crystal & symmetry & functional & inverse volume compressibility [GPa] \\
\hline
monoclinic C5La5V & C2/m & ML-r2SCAN+rVV10 & 67 \\
orthorhombic BaBr8OSi6 & Imm2 & ML-r²SCAN & 14 \\
Ti3Ni2In & P4/mmm & ML-r²SCAN & 134 \\
tetragonal HfLa5Ta4 & P4/mmm & ML-r²SCAN & 58 \\
cubic CuGaIrMg & F-43m & ML-r²SCAN & 150 \\
brownmillerite AlMnO5Sr2 & - & ML-r2SCAN+U & 126 \\
hexagonal Bi3O24Pb4Pt4Y & P-6m2 & ML-r²SCAN & 151 \\
orthorhombic C7MoSc5Tc & Amm2 & ML-r²SCAN & 179 \\
monoclinic AgCrO8W2 & P2/c & ML-r2SCAN+U & 124 \\
orthorhombic AlRh3Y4 & Pmm2 & ML-r²SCAN & 86 \\
orthorhombic NbO8RuS4 & Cmmm & ML-r²SCAN & 35 \\
NaSnS4 & P21/c & ML-r2SCAN+rVV10 & 26 \\
rhombohedral B2Ba3Rh7 & R-3m & ML-r²SCAN & 118 \\
orthorhombic AgAuN2Ru4 & Amm2 & ML-r²SCAN & 228 \\
MgZn2O3 & I4/mmm & ML-r²SCAN & 185 \\
Pb3Y2Sn3S12 & Pmc21 & ML-r²SCAN & 53 \\